Machine-learning estimates, not calculations

P6/mmm LaCu2(10-11) on F-43m CdS(111)A by ML-estimated r2SCAN+rVV10 (remark: this method failed a lab check: work of separation) → work of separation 1.6 J/m²
Ti2AlN (0001) [P63/mmc]/GaAs (111)B [F-43m] interface by ML-estimated r2SCAN+rVV10 (remark: this method failed a lab check: work of separation) → work of separation 3.7 J/m²
P63/mcm Zr5Si3(10-10) on Pm-3m ZrRh3(110) by ML-estimated r2SCAN+rVV10 → work of separation 5.4 J/m²
Ti2Se (010) [Pnnm]/LaMg (110) [Pm-3m] interface by ML-estimated r2SCAN+rVV10 → work of separation 2.1 J/m²
Fd-3m LiGa(110) on Pm-3m Ba3SnO(110) by ML-estimated r2SCAN+rVV10 → work of separation 0.8 J/m²
Cu2GeTe3 (010) [Imm2]/LaGa2 (10-11) [P6/mmm] interface by ML-estimated r2SCAN+rVV10 → work of separation 1.3 J/m²
P6/mmm La10Si8O3(10-10) on Pbcn AlTaO4(001) by ML-estimated r2SCAN+rVV10 (remark: this method failed a lab check: work of separation) → work of separation 1.4 J/m²
Co2B (211) [I4/mcm]/MoO2 (10-1) [P21/c] interface by ML-estimated r2SCAN+rVV10 → work of separation 1.8 J/m²
Hf (10-10) [P63/mmc]/YbPd (111) [Pm-3m] interface by ML-estimated r2SCAN+rVV10 → work of separation 3.3 J/m²
LaMg3 (110) [Fm-3m]/Ti2InN (0001) [P63/mmc] interface by ML-estimated r2SCAN+rVV10 → work of separation 2.8 J/m²
AlInAs2 (112) [P-4m2] [zincblende (110)]/PdSe2 (001) [Pbca] interface by ML-estimated r2SCAN+rVV10 → work of separation 0.4 J/m²
La (111) [Fm-3m]/6H SiC (10-10) interface by ML-estimated r2SCAN+rVV10 (remark: this method failed a lab check: work of separation) → work of separation 3.5 J/m²